## tetragonal Pt9Cu2Ag (P4/mmm, no. 123)
ML-PBEsol results
estimated bandgap energy: 0.00 eV